Machine-learning estimates, not calculations

cubic MgPd(100) on wurtz-stannite Cu2MgSiS4(010) | ML-estimated r²SCAN+rVV10 (remark: this method failed a lab check: work of separation) | work of interfacial separation 1.2 J/m²
orthorhombic Mo2C(101) on orthorhombic Ag3Sn(001) | ML-estimated r²SCAN+rVV10 | work of interfacial separation 2.6 J/m²
tetragonal Mo5Ge3(101) on ilmenite-type CaSnO3(0001) | ML-estimated r²SCAN+rVV10 (remark: this method failed a lab check: work of separation) | work of interfacial separation 1.2 J/m²
tetragonal Zr2Ni(110) on L12 NbRh3(111) | ML-estimated r²SCAN+rVV10 | work of interfacial separation 4.9 J/m²
Pm-3m Fe4N(100) on Pm-3m LaSn3(100) | ML-estimated r²SCAN+rVV10 | work of interfacial separation 3.1 J/m²
Fm-3m ZrB12(111) on Fm-3m Ir2P(111) | ML-estimated r²SCAN+rVV10 | work of interfacial separation 4 J/m²
Ta(110)/TaN(110) (rock salt type) | ML-estimated r²SCAN+rVV10 (remark: this method has passed no lab check, and failed one on pairs that react) | work of separation (WoS) 4.3 J/m²
Pm-3m AuZn(100) on F-43m GaP(110) | ML-estimated r²SCAN+rVV10 (remark: this method failed a lab check: work of separation) | work of interfacial separation 1.5 J/m²
P6/mmm TaB2(0001) on Pnma Cr3C2(001) | ML-estimated r²SCAN+rVV10 | work of interfacial separation 5.5 J/m²
P-3m1 PtS2(0001) on Fm-3m MgS(100) | ML-estimated r²SCAN+rVV10 | work of interfacial separation 0.3 J/m²
cubic MgAg(110) on hexagonal NbN(10-10) | ML-estimated r²SCAN+rVV10 | work of interfacial separation 1.9 J/m²
Ag(111) on Ti-ended Ti2GaC(0001) (211 MAX structure) | ML-estimated r²SCAN+rVV10 (remark: this method has passed no lab check, and failed one on pairs that react) | work of separation (WoS) 3.3 J/m²